Estimates for ideal, clean interfaces

| Compound | Theory | Remark | W_sep [J/m2] |
|---|---|---|---|
| body-centered tetragonal In (110)/cubic Nb3Sn (100) | estimated r2SCAN+rVV10 | - | 2.6 |
| C54-type TiSi2 (001) with a Re (0001) overlayer | estimated r2SCAN+rVV10 | this method has passed no lab check, and failed one on pairs that react | 4.3 |
| cubic BaZrO3 (100)/cubic CdS (100) | estimated r2SCAN+rVV10 | - | 1.1 |
| C15 MgCu2 (111)/cubic ZrO2 (111) | estimated r2SCAN+rVV10 | this method failed a lab check: work of separation | 1 |
| monoclinic Ta2Se3 (10-1)/trigonal CaZn2As2 (0001) | estimated r2SCAN+rVV10 | this method failed a lab check: work of separation | 0.5 |
| P6/mmm TaB2(10-11) on Pm-3m MgPd(110) | estimated r2SCAN+rVV10 | - | 2.8 |
| hexagonal Ta5N6 (0001)/L12 VIr3 (100) | estimated r2SCAN+rVV10 | - | 3.4 |
| hexagonal Nb3Se4 (10-10)/rhombohedral Ba2NF (0001) | estimated r2SCAN+rVV10 | this method failed a lab check: work of separation | 0.8 |
| tetragonal WB (001)/hexagonal Nb2GaC (0001) | estimated r2SCAN+rVV10 | - | 5.6 |
| trigonal CaMg2Sb2 (0001)/trigonal SrZn2P2 (0001) | estimated r2SCAN+rVV10 | - | 0.9 |
| AlB2-type ThNi2 (10-11)/hexagonal Co (10-10) | estimated r2SCAN+rVV10 | - | 3.6 |
| trigonal SiO2 (10-11)/tetragonal CdSnAs2 (110) | estimated r2SCAN+rVV10 | - | 1.3 |
| tetragonal TiAl3 (001)/monoclinic TiS3 (001) | estimated r2SCAN+rVV10 | this method failed a lab check: work of separation | 2 |
| Fm-3m CdF2(110) on R-3c Ga2O3(01-12) | estimated r2SCAN+rVV10 | - | 1.3 |
| C49 ZrSi2 (010)/orthorhombic AgCuS (010) | estimated r2SCAN+rVV10 | this method failed a lab check: work of separation | 2.3 |
| orthorhombic TiSi (001)/orthorhombic MoP2 (021) | estimated r2SCAN+rVV10 | - | 2.5 |
| trigonal SrMg2N2 (0001)/cubic BN (100) | estimated r2SCAN+rVV10 | - | 2.7 |
| cubic NiAl (110)/mullite-type Bi2Al4O9 (100) | estimated r2SCAN+rVV10 | this method failed a lab check: work of separation | 0.3 |
| Nb2O5 (110) with a CuZn (110) overlayer | estimated r2SCAN+rVV10 | this method failed a lab check: a work of adhesion's change between two substrates | 0.9 |
| I-42d MgGeP2(100) on F-43m CdS(110) | estimated r2SCAN+rVV10 | - | 0.7 |
| α-Pt2Si (112)/tetragonal SnO (001) | estimated r2SCAN+rVV10 | this method failed a lab check: work of separation | 1.3 |
| KBr (110) with a Sn (100) overlayer | estimated r2SCAN+rVV10 | this method failed a lab check: a work of adhesion's change between two substrates | 0.3 |
| Im-3m W(110) on Fm-3m CsH(100) | estimated r2SCAN+rVV10 | this method failed a lab check: work of separation | 1 |
| tetragonal Ni3P (110)/TaN (11-20) (P-62m) | estimated r2SCAN+rVV10 | - | 2.2 |